Compound & Symmetry & Functional & Remark & Estimated band gap [eV] \\
\hline
K3SmGa3B12S12Cl & P6322 & ML-HSE06 & 4f levels left out & 3.59 \\
Li2BaW2O8 & P-1 & ML-G0W0 with spin-orbit coupling & - & 7.10 \\
Sc4InN2 & Cmcm & ML-HSE06 & - & 0.00 \\
Lu$_{2}$HfSe$_{3}$S$_{2}$ & P-4 & ML-HSE06 & - & 1.69 \\